1. tetragonal Re24Zr5 (space group I-42m, No. 121): ML-r²SCAN estimated band gap Eg 0.00 eV
2. trigonal La8Ge16Pd7Pt8Au (space group P3m1, No. 156): ML-r²SCAN estimated band gap Eg 0.00 eV
3. HgBi2S4 (space group P1): ML-r²SCAN estimated band gap Eg 1.54 eV
4. cubic BiInMn (space group F-43m, No. 216): ML-r²SCAN estimated band gap Eg 0.00 eV
5. orthorhombic Al2ReW2 (space group Cmmm, No. 65): ML-r²SCAN estimated band gap Eg 0.00 eV
6. trigonal Nb7Ta9C12N6 (space group P-31m, No. 162): ML-r²SCAN estimated band gap Eg 0.00 eV
7. wadeite-type ZrRb2Si3O9: ML-r²SCAN estimated band gap Eg 5.56 eV
8. orthorhombic IrY2La (space group Pnma, No. 62): ML-r²SCAN estimated band gap Eg 0.00 eV
9. orthorhombic Zr2Hf2BN (space group Imma, No. 74): ML-r²SCAN estimated band gap Eg 0.00 eV
10. hexagonal PtCa2Si3 (space group P6/mmm, No. 191): ML-r²SCAN estimated band gap Eg 0.00 eV
11. monoclinic Ti4Rb3Si4N6O6 (space group P2/m, No. 10): ML-r²SCAN estimated band gap Eg 0.00 eV
12. YRhInAl4 (space group P4/mmm): ML-r²SCAN estimated band gap Eg 0.00 eV
13. triclinic Au4W2Y2O11 (space group P-1, No. 2): ML-r²SCAN estimated band gap Eg 1.29 eV
14. CaBeSn2F11 (space group Pbcm): ML-r²SCAN estimated band gap Eg 0.88 eV
15. monoclinic Ru3Zn2Y2GdC2N (space group C2/m, No. 12): ML-r²SCAN estimated band gap Eg 0.00 eV
16. tetragonal Al5Sc4Y (space group P4/mmm, No. 123): ML-r²SCAN estimated band gap Eg 0.00 eV
17. tetragonal In8NiY2 (space group P4/mmm, No. 123): ML-r²SCAN estimated band gap Eg 0.00 eV
18. tetragonal Sn6Cd3SbN7 (space group P-4m2, No. 115): ML-r2SCAN+rVV10 estimated band gap Eg 0.00 eV
19. monoclinic Au5Te2I8 (space group Cm, No. 8): ML-r2SCAN+U+rVV10 estimated band gap Eg 0.06 eV
20. rhombohedral BiYBa3S6 (space group R-3c, No. 167): ML-r2SCAN+rVV10 estimated band gap Eg 2.49 eV
21. Cs2RbScCl6 (space group P21/c): ML-r2SCAN+rVV10 estimated band gap Eg 4.74 eV
22. triclinic Ni3ZnCa2O6 (space group P1, No. 1): ML-r²SCAN estimated band gap Eg 1.78 eV
23. orthorhombic Cu3PdSm4 (space group Pmm2, No. 25): ML-r²SCAN (remark: 4f levels left out) estimated band gap Eg 0.00 eV
24. Sr2CaSn6 (space group C2/m): ML-r²SCAN estimated band gap Eg 0.00 eV